* Cs$_{2}$GeF$_{6}$ (110) with a MgWO$_{4}$ (010) overlayer: ML-r2SCAN+rVV10 (remark: this method failed a lab check) ideal work of separation (W$_{sep}$) 0.4 J/m2
* β-Al0.75Ga1.25O3/β-Al0.75In0.25GaO3 on β-Ga2O3(010): an ML model of a dielectric-dependent hybrid with spin–orbit coupling (remark: this method failed a lab check) conduction band offset of β-Al$_{0.75}$In$_{0.25}$GaO$_{3}$ with respect to β-Al$_{0.75}$Ga$_{1.25}$O$_{3}$ -0.3 eV
* CaZrF6 (Fm-3m): ML-r²SCAN effective mass of electrons 6 m0
* HfRu$_{4}$Ga$_{2}$ (P4$_{2}$/mnm, no. 136): ML-r²SCAN estimated band gap E$_{g}$ 0.0 eV
* Pbam Y4C5(110) on Fddd TiSi2(001): ML-r2SCAN+rVV10 (remark: this method failed a lab check) ideal work of separation (W$_{sep}$) 2.1 J/m2
* YScCSe (P-6m2, no. 187), (11-20) facet: ML-r²SCAN surface energy σ 1.2 J/m2
* Ba$_{2}$SrWO$_{6}$ (C2/m, no. 12), K substitutional on Ba: ML-r2SCAN with HSE06 band edges (remark: further charges may be stable) (-1/0) level relative to the valence band maximum 1.1 eV
* RuAl(110) on ScPO4(100) (zircon structure): ML-r2SCAN+rVV10 with HSE06 band edges n-SBH 2.1 eV
* Si$_{0.125}$Ge$_{0.84375}$Sn$_{0.03125}$/Al$_{0.8125}$Ga$_{0.1875}$As$_{0.625}$Sb$_{0.375}$, pseudomorphic on GaAs$_{0.8125}$Sb$_{0.1875}$(001): ML-HSE06 with spin–orbit coupling (remark: this method failed a lab check) valence band offset of Si$_{0.125}$Ge$_{0.84375}$Sn$_{0.03125}$ with respect to Al$_{0.8125}$Ga$_{0.1875}$As$_{0.625}$Sb$_{0.375}$ 0.5 eV
* C6H12AsN3 (R3m): ML-r²SCAN bulk modulus B 10 GPa
* KLiAgPS4 (I-4), (100) surface: ML-r2SCAN+rVV10 ionization potential (IP) 5.7 eV
* ML GaTe in contact with ZrC (100): ML-r2SCAN+rVV10 unrelaxed work of adhesion 0.4 J/m2